Machine-learned estimates follow: all values approximate what the named method would give, and none is a calculation or measurement. Some random noise has been added.

System: a film of Cd(0001) on HfO2(001) (baddeleyite structure) with 13.3 F atoms per square nanometre at the interface (remark: this method failed a lab check: a work of adhesion's change between two substrates); functional: ML-predicted r2SCAN+rVV10; separation energy per unit area (after relaxation, impurity kept on the side that minimizes the energy): 1.73 J/m².
With exchange and correlation described by ML-predicted r2SCAN, the interfacial dopant segregation energy for the Nb4N5/Si(001) heterointerface hosting a single Cl interstitial (remark: an idealized interface) is -3.74 eV.
Applied to the Al3Sc(111)/C54-type TiSi2(111) interface after the addition of an amount of B equivalent to 0.30 ML (remark: not checked against measurements), ML-predicted r2SCAN gives the relaxed work of separation (cost per unit area of detaching the film, with the impurity on the more favourable face) as 2.0 J/m².
Next is the nearest-neighbour configuration of the H_C substitutional defect and the Pd interstitial in 4H-SiC, where ML-predicted HSE06 puts the pair dissociation energy (energy needed to split the neutral pair into isolated neutral defects) at about 5.87 eV.
At the ML-predicted HSE06 level, the binding energy for SiGe, ordered as zinc blende (the real alloy is random) with an interstitial C atom sitting right next to interstitial Pd (remark: all defects neutral) is 1.58 eV.
Our ML-predicted r2SCAN estimate of the best-site segregation energy (interface minus semiconductor interior) for Bi on the Si sublattice at the Si(111) face beneath a layer of Nb3Ir (relaxed from COD 4124664) (remark: an idealized interface) is -1.2 eV.
The ML-predicted HSE06 pair binding energy (neutral charge states, negative if unbound) for Cu at a site normally held by Ga next to the Ni_i defect in GaSb (F-43m) is about 1.3 eV.
ML-predicted HSE06 binding energy (drop in energy from two distant neutral defects to one neutral pair) for Si (Fd-3m) with a substitutional Ni atom sitting right next to an extra Na atom between lattice sites: 1.09 eV.
The interface segregation energy that ML-predicted r2SCAN assigns to Pd2Ge on Ge(111) with Ag at an interstitial site at the interface (remark: an idealized interface) is -2.52 eV.
Estimated interface segregation energy (referenced to the dopant inside the semiconductor, negative if the best interface site attracts it) for the W_i defect at the interface of TiIr on Si(001) (remark: an idealized interface) (ML-predicted r2SCAN): -2.54 eV.
For the relaxed interfacial work of separation for Zn(0001) bonded to CrB-type NbB(111) with S at 0.43 monolayer coverage in between (remark: not checked against measurements), the ML-predicted r2SCAN value is 0.6 J/m².
The value we adopt for the ML-predicted HSE06 pairwise binding energy of SiGe, ordered as zinc blende (the real alloy is random) containing one Pt atom in place of a host Ge atom and the Si vacancy as nearest neighbours (remark: all defects neutral) is 1.6 eV.
The ML-predicted HSE06 data give the binding energy (drop in energy from two distant neutral defects to one neutral pair) for the F interstitial directly beside a single Cu interstitial in quartz-type GeO2 as 4.5 eV.
The ML-predicted HSE06 number for the pair binding energy of SiGe containing the Al_Si substitutional defect and an extra Au atom between lattice sites as nearest neighbours (remark: all defects neutral) is about 1.0 eV.
We consider a cluster of two Mg and one As substituted next to a vacancy in Si (remark: all defects neutral), for which the ML-predicted HSE06 total binding energy is 5.80 eV.
